Estimates for ideal, clean interfaces

{"compound": "LiZn(100) (Fd-3m) with a ZrSi(111) (Cmcm) overlayer", "method": "ML-r2SCAN+rVV10", "interfacial work of separation [J m-2]": 1.84}
{"compound": "Cu(001) deposited on TaC(110) (rock salt structure)", "method": "ML-r2SCAN+rVV10", "remark": "this method has passed no lab check, and failed one on pairs that react", "interfacial work of separation [J m-2]": 3.67}
{"compound": "Na(110) deposited on ZnF2(110) (rutile structure)", "method": "ML-r2SCAN+rVV10", "remark": "this method failed a lab check: a work of adhesion's change between two substrates", "interfacial work of separation [J m-2]": 1.5}
{"compound": "P-3m1 SnS2(0001) on F-43m YNiSb(110)", "method": "ML-r2SCAN+rVV10", "interfacial work of separation [J m-2]": 1.25}
{"compound": "Pd13Te3(111) (Fd-3m) with a Ti2AlC(0001) (P63/mmc) overlayer", "method": "ML-r2SCAN+rVV10", "interfacial work of separation [J m-2]": 4.35}
{"compound": "Cmcm Pd3S(110) on F-43m SiGe(110)", "method": "ML-r2SCAN+rVV10", "remark": "this method failed a lab check: work of separation", "interfacial work of separation [J m-2]": 3.02}
{"compound": "Tl(0001) on MoO2(100) (tugarinovite structure)", "method": "ML-r2SCAN+rVV10", "remark": "this method has passed no lab check, and failed one on pairs that react", "interfacial work of separation [J m-2]": 0.74}
{"compound": "ScNiSb(110) (F-43m) with a Tm(0001) (P63/mmc) overlayer", "method": "ML-r2SCAN+rVV10", "remark": "this method failed a lab check: work of separation", "interfacial work of separation [J m-2]": 2.69}
{"compound": "P42/mnm CoGa3(111) on P63/mmc Ti2GaN(0001)", "method": "ML-r2SCAN+rVV10", "interfacial work of separation [J m-2]": 4.01}
{"compound": "P2/c InNbO4(11-1) on Fm-3m CaO(100)", "method": "ML-r2SCAN+rVV10", "interfacial work of separation [J m-2]": 1.11}
{"compound": "CsBr(110) (Pm-3m) with a Co(110) (Fm-3m) overlayer", "method": "ML-r2SCAN+rVV10", "remark": "this method failed a lab check: work of separation", "interfacial work of separation [J m-2]": 0.55}
{"compound": "ScB2(10-11) (P6/mmm) with a Ni3Sn4(100) (C2/m) overlayer", "method": "ML-r2SCAN+rVV10", "interfacial work of separation [J m-2]": 2.9}